## interface of InGaAs (In fraction 0.875) with ZnCdSe (Zn fraction 0.4375) grown on GaAs0.25Sb0.75(001)
ML-HSE06 with spin–orbit coupling results
remark: this method failed a lab check
electron barrier from the first layer into the second: 0.44 eV